These calculated values have been blurred a little, so none is exact

Task: estimate the approximate r²SCAN result for diffusion of the Pd_{Au}-V_{Au} complex in Au in Fm-3m, #225 (fcc).
Answer: migration barrier (in all three dimensions) 1.09 eV

Task: estimate the approximate HSE result for interstitial antimony diffusion in ordered In0.5Ga0.5As in P-4m2, #115 (ordered zinc-blende, singly positive) (remark: The search reached its limit of time before it had tried every likely hop, so a lower path is likelier than usual).
Answer: migration barrier (along [1 0 0]) 1.1 eV

Task: estimate the approximate r²SCAN result for As migration by the interstitial mechanism in In2O3 in Ia-3 (bixbyite, charge +5) (remark: r2SCAN's barrier changed by -0.31 eV from the smaller supercell to the larger, so it may not be converged in the cell's size; In r2SCAN a form with the displaced host atom further from the guest, or the host further rearranged, lies up to 0.2 eV below the lowest compact form).
Answer: migration barrier (in all three dimensions) 1.14 eV

Q: What does approximate r²SCAN give for interstitial calcium diffusion in Al2O3 in C2/m, #12 (θ-phase, doubly positive)?
A: The migration barrier (along [0 1 0]) is 1.08 eV.

Task: estimate the approximate r²SCAN result for Br migration by the interstitial mechanism in SnO2 in P42/mnm (rutile, charge +1).
Answer: migration barrier (along [0 0 1]) 0.36 eV

Q: What does approximate HSE give for diffusion of the Ti_{Al}-V_{Al} complex in AlAs in F-43m, #216 (zinc-blende, doubly negative)?
A: The migration barrier (in all three dimensions) is 1.7 eV.

Q: What does approximate r²SCAN give for diffusion of the N_{O}-V_{O} complex in ZrO2 in P2_1/c, #14 (monoclinic, singly positive)?
A: The migration barrier (within the (1 0 0) plane) is 1.4 eV.

Q: What does approximate r²SCAN give for interstitial nickel diffusion in MgO in Fm-3m, #225 (rock-salt, net charge 0)?
A: The migration barrier (in all three dimensions) is 0.94 eV.

Task: estimate the approximate r²SCAN result for interstitial chromium diffusion in BeO in P6_3mc, #186 (wurtzite, triply positive, unpaired electrons: 3).
Answer: migration barrier (within the (0 0 1) plane) 1.68 eV

Q: What does approximate r²SCAN give for interstitial titanium diffusion in HfO2 in P2_1/c, #14 (monoclinic, doubly positive) (remark: If the spin changes on the way, to 2 unpaired electrons, the barrier in r2SCAN could be as low as 2.66 eV; If the spin changes on the way, to 2 unpaired electrons, the barrier in HSE06 could be as low as 2.61 eV)?
A: The migration barrier (along [1 0 1]) is 2.9 eV.

Q: What does approximate r²SCAN give for As migration by the vacancy mechanism in C in Fd-3m (diamond-cubic, on C's site, paired with a vacancy of C, charge -1) (remark: r2SCAN's barrier changed by -0.77 eV from the smaller supercell to the larger, so it may not be converged in the cell's size)?
A: The migration barrier (in all three dimensions) is 8.59 eV.

Q: What does approximate r²SCAN give for diffusion of the In_{Y}-V_{Y} complex in Y2O3 in Ia-3, #206 (bixbyite, triply negative)?
A: The migration barrier (in all three dimensions) is 2.03 eV.